formula & space group & functional & remark & estimated band gap [eV] \\
\hline
Sr$_2$ScSbO$_6$ & I4/m & ML-G0W0 with spin-orbit coupling & - & 6.39 \\
SSe2 & P2/m & ML-HSE06 & - & 1.71 \\
Be$_{15}$CaGe$_{16}$P$_{32}$ & P$\bar{4}$ & ML-HSE06 & - & 1.40 \\
BaY$_2$Hf$_4$S$_{12}$ & C2/m & ML-HSE06 & - & 2.57 \\
Sr$_3$AsN & I$\bar{4}$ & ML-HSE06 & - & 1.49 \\
Cu2CdPbS4 & I-42m & ML-HSE06 & - & 0.35 \\
BaNdSn$_2$S$_6$ & Pmc2$_1$ & ML-HSE06 & 4f levels left out & 0.44 \\
Ag$_2$CrF$_6$ & Fd$\bar{3}$m & ML-HSE06 & - & 0.07 \\
SnSb$_2$O$_6$(OH)$_2$ & C2/m & ML-HSE06 & - & 3.14 \\
FeRh$_{15}$O$_{24}$ & R3 & ML-HSE06 & - & 2.43 \\
Sc$_6$YTe$_5$ & P$\bar{3}$m1 & ML-HSE06 & - & 0.00 \\
CsPdAuHf2 & Cmme & ML-DD-RSH-CAM with spin-orbit coupling & - & 0.64 \\
Rb2AuH & Fm-3m & ML-HSE06 & - & 2.04 \\
H$_{11}$C$_{12}$N$_4$O$_5$F$_2$ & P2/c & ML-HSE06 & - & 3.07 \\
NaNbI3 & P-1 & ML-HSE06 & - & 1.42 \\
Sr4Ca2La2Mg & Aea2 & ML-HSE06 & - & 0.00 \\
Al$_7$S$_{10}$ & R32 & ML-HSE06 & - & 3.79 \\
K$_2$TlCd$_2$F$_7$ & I4/mmm & ML-HSE06 & - & 5.43 \\
Sc$_2$Al$_6$SiC$_7$ & P$\bar{1}$ & ML-HSE06 & - & 1.06 \\
Ni$_8$RhSb$_8$ & Fm$\bar{3}$m & ML-HSE06 & - & 0.00 \\
Sc2Ga5AlO12 & P21 & ML-HSE06 & - & 5.01 \\
Ag6Hg2ZrTiNb6O24 & R3 & ML-HSE06 & - & 2.95 \\
RbMoAu2Cl4 & Pnma & ML-HSE06 & - & 2.14 \\
K$_2$Y$_2$PuS$_6$ & C2/m & ML-DD-r²SCANH with spin-orbit coupling & - & 2.64 \\